# Estimates from a network trained on simulations (not calculations)

Calculations on BaSnO3 (100) with a CaHCl (001) overlayer, coincidence cell 3 with ML-r2SCAN+rVV10 with HSE06 band edges yield a valence band offset Ev(CaHCl) − Ev(BaSnO3) of -1.0 eV.

With ML-r2SCAN+rVV10 with HSE06 band edges, we obtain for tetragonal HfO2 (100) with a PdSe2 (001) overlayer a valence band offset Ev(PdSe2) − Ev(HfO2) of 1.9 eV.

Calculations on CdZnTe2 (001) [zincblende (100)] with a triclinic HfZrO4 (001) [baddeleyite (001)] overlayer with ML-r2SCAN+rVV10 with HSE06 band edges yield a valence band offset Ev(HfZrO4) − Ev(CdZnTe2) of -3.4 eV.

Calculations on Cu2ZnSnS4 (100) with a Sr3Ti2O7 (001) overlayer, coincidence cell 2 with ML-r2SCAN+rVV10 with HSE06 band edges yield a valence band offset Ev(Sr3Ti2O7) − Ev(Cu2ZnSnS4) of 0.6 eV.

Calculations on P-3m1 SrZn2As2(0001) on P-3m1 Nd2O2S(0001) with ML-r2SCAN+rVV10 with HSE06 band edges (remark: 4f levels left out) yield a valence band offset Ev(SrZn2As2) − Ev(Nd2O2S) of 2.2 eV.

Calculations on P21/c NdPO4(001) on P2/c LuTaO4(010) with ML-r2SCAN+rVV10 with HSE06 band edges (remark: 4f levels left out) yield a valence band offset Ev(NdPO4) − Ev(LuTaO4) of -0.1 eV.

With ML-r2SCAN+rVV10 with HSE06 band edges, we obtain for P-4m2 InGaAs2(100) [zincblende (110)] on P42/mnm GeO2(100), fit 3 a valence band offset Ev(InGaAs2) − Ev(GeO2) of 3.4 eV.

Calculations on FeP2 (001) with a SrH2 (001) overlayer with ML-r2SCAN+rVV10 with HSE06 band edges yield a valence band offset Ev(SrH2) − Ev(FeP2) of -1.7 eV.

Calculations on CaMg2As2 (0001) with a PdSe2 (001) overlayer with ML-r2SCAN+rVV10 with HSE06 band edges yield a valence band offset Ev(PdSe2) − Ev(CaMg2As2) of -0.4 eV.

Calculations on AlAs (110) with a RbTmS2 (10-14) overlayer with ML-r2SCAN+rVV10 with HSE06 band edges (remark: 4f levels left out) yield a valence band offset Ev(RbTmS2) − Ev(AlAs) of -1.0 eV.

With ML-r2SCAN+rVV10 with HSE06 band edges, we obtain for P-4m2 AlInAs2(100) [zincblende (110)] on C2/m MgV2O6(001), fit 2 a valence band offset Ev(AlInAs2) − Ev(MgV2O6) of 3.0 eV.

With ML-r2SCAN+rVV10 with HSE06 band edges, we obtain for SiC2N4 (110) with an AgScO2 (0001) overlayer a valence band offset Ev(AgScO2) − Ev(SiC2N4) of 1.6 eV.